Rough figures, taken from calculations and perturbed at random

Task: estimate the approximate HSE06 result for a Li_i interstitial beside In substituting for Ga in wurtzite GaN [P63mc].
Answer: complex binding energy, In_Ga(0) + Li_i(+1) → In_Ga–Li_i(+1) -0.4 eV

Task: estimate the approximate HSE06 result for a complex of a Zr atom occupying a Hf site and a H interstitial in monoclinic HfO2.
Answer: binding energy of the pair in charge state +1 0.03 eV

Q: What does approximate HSE06 give for an extra Ga atom between lattice sites paired with a single C atom replacing O at nearest-neighbour distance in β-Ga2O3 (remark: C_O–Ga_i(+7) may not be converged)?
A: The binding energy (attraction positive) for C_O(+4) + Ga_i(+3) → C_O–Ga_i(+7) is -2.48 eV.

Task: estimate the approximate HSE06 result for a nearest-neighbor pair of scandium in place of one zirconium atom and nitrogen on the oxygen site in monoclinic ZrO2 [P21/c] (remark: the host may rearrange around N_O(+3)).
Answer: defect-pair binding energy for N_O(+3) + Sc_Zr(-1) → N_O–Sc_Zr(+2) 1.26 eV